Machine-learning estimates, not calculations

We ran surrogate r2SCAN+rVV10 on CuZn(110) on BeO(11−20) (wurtzite structure) (remark: this method failed a lab check: a work of adhesion's change between two substrates) and found that its separation work is 0.53 J m⁻².

We ran surrogate r2SCAN+rVV10 on tetragonal Sn(100) deposited on trigonal MgI<sub>2</sub>(01-11) (remark: this method failed a lab check: work of separation) and found that its ideal work of separation (W<sub>sep</sub>) is 0.26 J m⁻².

When Pmmn Cu3Sn(001) on Cmcm BaPdS2(110) is calculated with surrogate r2SCAN+rVV10 (remark: this method failed a lab check: work of separation), the ideal work of separation (W<sub>sep</sub>) is 0.86 J m⁻².

When tetragonal PbClF(001) deposited on cubic SrTiO<sub>3</sub>(100) is calculated with surrogate r2SCAN+rVV10, the ideal work of separation (W<sub>sep</sub>) is 0.65 J m⁻².

We ran surrogate r2SCAN+rVV10 on Chevrel-phase Mo<sub>3</sub>Te<sub>4</sub>(01-12) deposited on tetragonal V<sub>3</sub>B<sub>2</sub>(201) and found that its ideal work of separation (W<sub>sep</sub>) is 1.62 J m⁻².

When hexagonal YSi<sub>2</sub>(10-10) deposited on rhombohedral TlErS<sub>2</sub>(0001) is calculated with surrogate r2SCAN+rVV10 (remark: this method failed a lab check: work of separation), the ideal work of separation (W<sub>sep</sub>) is 0.3 J m⁻².

When tetragonal MnPd(001) deposited on hexagonal TaB<sub>2</sub>(10-12) is calculated with surrogate r2SCAN+rVV10, the ideal work of separation (W<sub>sep</sub>) is 4.37 J m⁻².

When cubic TbHg(110) deposited on pyrochlore Lu<sub>2</sub>Sn<sub>2</sub>O<sub>7</sub>(110) is calculated with surrogate r2SCAN+rVV10 (remark: this method failed a lab check: work of separation), the ideal work of separation (W<sub>sep</sub>) is 2.7 J m⁻².

We ran surrogate r2SCAN+rVV10 on tetragonal MgH<sub>2</sub>(100) deposited on tetragonal Sr<sub>4</sub>P<sub>2</sub>O(101) and found that its ideal work of separation (W<sub>sep</sub>) is 0.78 J m⁻².

When rutile-type IrO<sub>2</sub>(110) deposited on CrB-type NiB(010) is calculated with surrogate r2SCAN+rVV10, the ideal work of separation (W<sub>sep</sub>) is 1.97 J m⁻².

We ran surrogate r2SCAN+rVV10 on Pm-3m ScAl3(100) on Cmce LaOS(201) (remark: this method failed a lab check: work of separation) and found that its ideal work of separation (W<sub>sep</sub>) is 1.89 J m⁻².

When cubic ZnSe(110) deposited on cubic Rb<sub>2</sub>TeCl<sub>6</sub>(110) is calculated with surrogate r2SCAN+rVV10, the ideal work of separation (W<sub>sep</sub>) is 0.35 J m⁻².

When P63/mmc Tm(10-10) on P42/n Zr3Ge(100) is calculated with surrogate r2SCAN+rVV10, the ideal work of separation (W<sub>sep</sub>) is 2.8 J m⁻².

When P-3m1 NiTe2(0001) on Fm-3m YN(100) is calculated with surrogate r2SCAN+rVV10 (remark: this method failed a lab check: work of separation), the ideal work of separation (W<sub>sep</sub>) is 0.79 J m⁻².

We ran surrogate r2SCAN+rVV10 on trigonal Ni<sub>2</sub>In<sub>3</sub>(01-11) deposited on hexagonal LaZn<sub>5</sub>(10-10) and found that its ideal work of separation (W<sub>sep</sub>) is 2.27 J m⁻².

When monoclinic CoGe(001) deposited on cubic HfW<sub>2</sub>(100) is calculated with surrogate r2SCAN+rVV10, the ideal work of separation (W<sub>sep</sub>) is 5 J m⁻².